## Ba2CaSi4Ga2O14 (I-42m), (103) surface
ML-DFT (r2SCAN) results
surface energy σ: 1.2 J m⁻²